Estimates from a network trained on simulations for known or invented materials (not first-principles results):

When C34H32I4CuMo6O2 (P-1, #2) is calculated with ML-r²SCAN+rVV10, the estimated energy band gap is 0.28 eV.
We ran ML-r²SCAN+rVV10 on Zn4Ba5Si2Ge4N14 (P21, #4) and found that its estimated energy band gap is 2.42 eV.
When InAl5CaBa4 (P-6m2, #187) is calculated with ML-r²SCAN, the estimated energy band gap is 0.00 eV.
We ran ML-r²SCAN on Zn5TiSc4 (P4/mmm, #123) and found that its estimated energy band gap is 0.00 eV.
We ran ML-r²SCAN on MoBa6N (R-3, #148) and found that its estimated energy band gap is 0.00 eV.
When Ni9SrAs5 (P63/mmc, #194) is calculated with ML-r²SCAN, the estimated energy band gap is 0.00 eV.
We ran ML-r²SCAN on TaSrRbSe4 (P-1, #2) and found that its estimated energy band gap is 2.36 eV.
When Co2Y2Se5 (C2/m, #12) is calculated with ML-r²SCAN+rVV10, the estimated energy band gap is 0.44 eV.